Throughout this document, values are a machine-learned model's estimates of what the named functional would produce, not calculations or measurements. Some random noise has been added.

At the surrogate HSE06 level, the pair binding strength (energy by which the neutral pair lies below its separate neutral constituents) for germanium with Au substituting for Ge sitting right next to one Co atom in place of a host Ge atom is 0.1 eV.
The surrogate HSE06 prediction for the trap binding energy (last interstitial only, all species neutral, positive if trapped) of the N interstitial added to a vacancy decorated with one As on adjacent substitutional sites in silicon is 4.21 eV.
Surrogate HSE06 binding energy (drop in energy from two distant neutral defects to one neutral pair) for Ca on a host lattice site next to one Cl atom in place of a host Ge atom in Ge: 3.1 eV.
Entry for the nearest-neighbour pair of W on the Ge sublattice and a single Pt interstitial in germanium (remark: all defects neutral): surrogate HSE06 defect-pair binding energy = 1.31 eV.
Next is a vacant Ge site adjacent to substitutional La on the Ge site in SiGe (F-43m) (remark: all defects neutral), where surrogate HSE06 puts the defect-defect binding energy at about 3.06 eV.
Method: surrogate HSE06; property: neutral binding energy (referenced to the two isolated neutral defects, positive if pairing is favoured); structure: the 1NN complex of substitutional Fe on the Ge site with a vacancy on the Ge sublattice in SiGe; value: about 0.3 eV.
Our surrogate HSE06 estimate of the pair dissociation energy (energy needed to split the neutral pair into isolated neutral defects) for a complex of the H_Si substitutional defect and an extra Cu atom between lattice sites at nearest-neighbour separation in SiGe (F-43m) is 2.7 eV.
Q: What is the surrogate HSE06 binding energy (separated minus paired, all defects neutral) for the 1NN complex of substitutional Se on the Si site with Na on the Ge sublattice in SiGe, ordered as zinc blende (the real alloy is random)? A: 2.90 eV.
Next is one Na atom in an interstitial position and Cr substituting for Si in adjacent positions in the Si lattice, where surrogate HSE06 puts the binding energy (drop in energy from two distant neutral defects to one neutral pair) at 1.3 eV.
Applied to the nearest-neighbour pair of an extra Co atom between lattice sites and Co occupying one Ge site in SiGe, ordered as zinc blende (the real alloy is random), surrogate HSE06 gives the neutral-pair binding energy as 1.97 eV.
Note that the surrogate HSE06 overall binding energy for a vacancy with two P and one Al on neighbouring lattice sites in Ge (Fd-3m) (remark: all defects neutral) is about 3.34 eV.
We consider a dopant-vacancy complex of composition Ga3V in germanium (remark: all defects neutral), for which the surrogate HSE06 total cluster binding energy is about 1.96 eV.
